# Approximate values from a learned model for known or invented materials

Calculations on Mn vacancy diffusion in manganese diiodide in Pnma, No. 62 (ion charge: 2, path: the easiest) with ML-r2SCAN+rVV10 on a learned potential's paths yield a migration energy ΔE_m of 0.8 eV. Calculations on Nb vacancy diffusion in Cr₃NbS₈ in Cm, No. 8 (ion charge: 3, path: the easiest) with ML-r2SCAN+rVV10 on a learned potential's paths yield a migration energy ΔE_m of 1.7 eV. Calculations on Gd vacancy diffusion in Gd₂Ge₂MoO₁₃Y₂ in Fd-3m, No. 227 (ion charge: 3, path: the easiest) with ML-r2SCAN on a learned potential's paths yield a migration energy ΔE_m of 3.1 eV. Calculations on S vacancy diffusion in Pu₅S₄Si in I4/m, No. 87 (path: the easiest) with ML-r2SCAN on a learned potential's paths yield a migration energy ΔE_m of 2.2 eV.